Estimated by a model fitted to DFT

diamond cubic Si (#227), Te-Li pair (Te_{Si}–Liᵢ)
functional: surrogate HSE06
E_bind (energy cost of separating the pair) for neutral defects: 0.43 eV

polar orthorhombic HfO₂ (#29), P-Na pair (P_{O}–Naᵢ)
functional: surrogate HSE06
E_bind (energy cost of separating the pair) for neutral defects: 3.6 eV

4H-SiC (#186), Pt-Ni pair (Pt_{C}–Niᵢ)
functional: ML-predicted HSE06
E_bind (energy cost of separating the pair) for Pt_{C}⁰ + Niᵢ⁰ → (Pt_{C}–Niᵢ)⁰: 1.15 eV

sapphire (Al₂O₃), Ti-Cr pair (Ti_{Al}–Crᵢ)
functional: surrogate HSE06
E_bind (energy cost of separating the pair) for Ti_{Al}⁰ + Crᵢ⁰ → (Ti_{Al}–Crᵢ)⁰: 1.07 eV